Within ML-r2SCAN+rVV10, Tl2SnO5 (C2/c) is found to have a G of 48.2 GPa.
monoclinic TaZn₂GaB₆Ir₈ (Pm) was studied in ML-r2SCAN, where its estimated band-gap energy equals 0.00 eV.
A (131)-oriented surface of monoclinic Zr₂TaC₂ (C2/c) was studied in ML-r2SCAN, where its surface energy γ equals 2.03 J/m^2.
cubic BaO(100) on a B3 BeTe(110) substrate was studied in ML-r2SCAN+rVV10 (remark: this method failed a lab check), where its interface separation energy equals 0.27 J/m^2.